Formula  Symmetry  System  Method  Result
Al4FeZr7  P-1, #2  (001) surface plane  ML-RPBE  adsorption energy of O by RPBE -2.60 eV
Au5CaHfZn4  P2/c, #13  (120) surface plane  ML-RPBE  adsorption energy of H by RPBE -0.16 eV
Fe2InTc  I4/mmm, #139  (001) surface plane  ML-r2SCAN meta-GGA  adsorption energy of F by r2SCAN -0.86 eV
Bi2La3Te  C2/m, #12  (223) surface plane  ML-RPBE  adsorption energy of N by RPBE 0.19 eV
As2GdGe4Pt4  Pmm2, #25  (001) surface plane  ML-RPBE  adsorption energy of H by RPBE -0.19 eV
W2ReAl  P4/mmm  (102) surface  an ML model of the study of adsorption in HSE06 (starting from r²SCAN's structures)  adsorption energy of O by HSE06 -1.73 eV
AgCu2S4Sb  I-42m, #121  (111) surface plane  ML-RPBE  adsorption energy of C by RPBE 3.87 eV
C4CaLa  I4_1/amd, #141  (100) surface plane  ML-RPBE  adsorption energy of H by RPBE 0.24 eV
IrNi2PtV10  P-3m1, #164  (0001) surface plane  ML-RPBE  adsorption energy of OH by RPBE -1.42 eV
AuMg3Pt4  R3, #146  (01-12) surface plane  an ML model of the study of adsorption in HSE06+D4 (starting from r²SCAN's structures)  adsorption energy of NH3 by HSE06+D4 -1.17 eV
Mo5NbV2W  P4/mmm, #123  (100) surface plane  ML-r2SCAN meta-GGA  adsorption energy of H by r2SCAN -0.99 eV
Hf2Si3Sn4  P6_3/mmc, #194  (0001) surface plane  ML-RPBE  adsorption energy of NH2 by RPBE 0.28 eV
IrO8TeV2  Pa-3, #205  (110) surface plane  ML-RPBE  adsorption energy of OOH by RPBE 3.62 eV
Co4Ga8HoNbRh6  P-43m, #215  (110) surface plane  ML-r2SCAN meta-GGA  adsorption energy of F by r2SCAN -1.65 eV
Ni2P2Sr  I4/mmm, #139  (103) surface plane  ML-r2SCAN meta-GGA  adsorption energy of OH by r2SCAN -1.07 eV
AuCeCu2  Cmcm, #63  (131) surface plane  ML-RPBE  adsorption energy of H by RPBE -0.37 eV
ZnSiN2  Pna21  (010) surface  an ML model of the study of adsorption in HSE06+D4 (starting from r²SCAN+rVV10's structures)  adsorption energy of S by HSE06+D4 -0.33 eV
La6Co2SiTe11  P-3m1  (10-11) surface  ML-RPBE  adsorption energy of O by RPBE -0.91 eV
As3CaCo5  Cmcm, #63  (010) surface plane  ML-r2SCAN meta-GGA  adsorption energy of O by r2SCAN -0.74 eV
Co3Mo4Rh  R-3m, #166  (01-18) surface plane  an ML model of the study of adsorption in HSE06 (starting from r²SCAN+rVV10's structures)  adsorption energy of CO by HSE06 -2.19 eV
LaMn7O12  P-4m2, #115  (101) surface plane  ML-RPBE  adsorption energy of OH by RPBE 0.09 eV
CuSi  Pnma, #62  (001) surface plane  an ML model of the study of adsorption in HSE06 (starting from r²SCAN's structures)  adsorption energy of CO by HSE06 -0.42 eV
Co4Fe3GeO4  Cmcm, #63  (113) surface plane  ML-RPBE  adsorption energy of N by RPBE 0.20 eV
Al2Rh4Sr15Zn12  P3m1, #156  (11-20) surface plane  ML-RPBE  adsorption energy of C by RPBE 2.68 eV
Al2Cu  I4_1/amd, #141  (105) surface plane  ML-RPBE  adsorption energy of N by RPBE -0.78 eV
MoO4Zn  P2/c, #13  (11-1) surface plane  ML-r2SCAN meta-GGA  adsorption energy of O by r2SCAN 3.26 eV
PbS6Sb3  Cmc2_1, #36  (110) surface plane  ML-RPBE  adsorption energy of H by RPBE 0.12 eV
Co2Ir3Th  Cmmm, #65  (010) surface plane  an ML model of the study of adsorption in HSE06+D4 (starting from r²SCAN's structures)  adsorption energy of NH3 by HSE06+D4 -1.24 eV
Zr2Ta3Ir  Cmcm  (131) surface  ML-RPBE  adsorption energy of H by RPBE -0.97 eV
UGaY  C2/m  (001) surface  an ML model of the study of adsorption in HSE06 (starting from r²SCAN's structures)  adsorption energy of O by HSE06 -2.44 eV
AlHf4Se8  F-43m, #216  (111) surface plane  ML-r2SCAN meta-GGA  adsorption energy of H by r2SCAN -0.52 eV
Cu3Sn  Pmmn, #59  (201) surface plane  ML-RPBE  adsorption energy of COOH by RPBE -0.13 eV